Rough figures, taken from calculations and perturbed at random

formula & space group & system & method & remark & association energy (energy released on pairing) for Al$_{Hf}^{+}$ + Ta$_{Hf}^{+}$ → (Al$_{Hf}$–Ta$_{Hf}$)$^{2+}$ [eV] \\
\hline
HfO$_{2}$ (hafnium oxide) & Pca2$_{1}$, No. 29 & aluminum-tantalum pair (Al$_{Hf}$–Ta$_{Hf}$) & approximate HSE06 hybrid DFT & the host may rearrange around Al_Hf(+1) & -0.09 \\